| Formula | Space group | System | Functional | E$_{vac}$ − E$_{VBM}$ [eV] |
|---|---|---|---|---|
| Cs$_3$In$_2$Cl$_9$ | R$\bar{3}$c, no. 167 | (11$\bar{2}$0) surface, from the bulk band edges | ML-HSE | 7.35 |